Estimates for ideal, clean interfaces

When the hexagonal WC (10-11)/TaN (11-20) [P-6m2] interface is calculated with estimated r2SCAN+rVV10, the interfacial work of separation is 4.5 J m-2.
We ran estimated r2SCAN+rVV10 on R-3c InF3(01-12) on P63/mmc MgMoN2(0001) and found that its interfacial work of separation is 2.8 J m-2.